Values estimated by a neural network (not simulated directly):

## CuSe2(101) (Pnnm)/KBr(100) (Fm-3m) Schottky contact
ML-r2SCAN+rVV10 with HSE06 band edges results
remark: this method failed a lab check
electron barrier: 3.9 eV